Properties predicted by machine learning for possibly hypothetical materials (not first-principles results).

Within ML-r2SCAN+rVV10, C3H3NOS2 in P21/c is found to have a distance to the next conduction band of 0.00 eV.
A neutral vacancy on the vanadium sublattice in V2IrGe2 in Pnnm was studied in ML-r2SCAN, where its change of the net moment by a vacancy equals 1.741 μB.
Bi3AsO6 in Cmc21 was studied in ML-r2SCAN shifted to the HSE06 gap + spin-orbit coupling, where its refractive index at 589 nm (along c) equals 2.51.
Zr4Rh2Sc5 in P2/m was studied in ML-r2SCAN, where its mean interband ε2 from 800 to 2500 nm equals 43.9.
Within ML-r2SCAN+rVV10 shifted to the HSE06 gap, B2Cl4 in Pbca is found to have a predicted onset above band gap of 0.090 eV.
Within ML-r2SCAN+rVV10 shifted to the HSE06 gap, KGeI2 in P4/mmm is found to have an onset of direct absorption at 10 per μm of 1.74 eV.
Within ML-r2SCAN, Hf3GaSn4As4W15 in Pm is found to have a density of 14.0 g/cm³.
Zr2Sc5Ti2Mn22GeRh6 in Immm was studied in ML-r2SCAN, where its permittivity at 633 nm (ε2) equals 24.1.
Within ML-r2SCAN, NaAu2NbS4 in Ama2 is found to have a hydrostatic bulk modulus of 20 GPa.
CaPtGe2 in P4/nmm was studied in ML-r2SCAN+rVV10, where its interband ε2 (0.5 eV) equals 40.2.
Ba7La2Th7Co29P29 in Cm was studied in ML-r2SCAN, where its Poisson ratio equals 0.254.
Zr6Pd5Ag in Immm was studied in ML-r2SCAN, where its reflectance (450 nm) equals 33.7 %.
C13H9CdBiO4 in Pnma was studied in ML-r2SCAN+rVV10, where its distance to the next conduction band equals 0.00 eV.
SrSc(PO4)F2 in P21/c was studied in ML-HSE06, where its electronic polarisability equals 10.2 Å³ per formula unit.
Mn3Pt2Si4 in C2/m was studied in ML-r2SCAN, where its universal anisotropy index equals 1.10.
Within ML-r2SCAN+U, BaV(SiO4)2 in C2/m (at 300 K) is found to have a lattice thermal conductivity of 2.68 W/(m K).